Ba3GeScNbO9 (P2_1/m, no. 11)
functional: ML-r2SCAN meta-GGA
electronic permittivity by r2SCAN: 4.34